Estimates, from a fitted model

Nominal ML-estimated formation enthalpy of Cu2Au3 [I4/mmm]: -0.08 eV/atom

Nominal ML-estimated formation enthalpy of SmFeS3: -1.5 eV/atom

Nominal ML-estimated formation enthalpy of V3ZnAs4: -0.50 eV/atom

Nominal ML-estimated formation enthalpy of Ca2O: -2.4 eV/atom

Nominal ML-estimated formation enthalpy of Nb4H4: -0.35 eV/atom

Nominal ML-estimated formation enthalpy of SmAlS3: -1.7 eV/atom

Nominal ML-estimated formation enthalpy of MgGa3F11: -3.2 eV/atom

Nominal ML-estimated formation enthalpy of Co2GdAl: -0.35 eV/atom

Nominal ML-estimated formation enthalpy of Gd2STe2: -1.9 eV/atom

Nominal ML-estimated formation enthalpy of LiReOsO6: -1.5 eV/atom

Nominal ML-estimated formation enthalpy of K0.1Tl0.9Se: -0.36 eV/atom

Nominal ML-estimated formation enthalpy of HfAl0.6Zn2.4: -0.36 eV/atom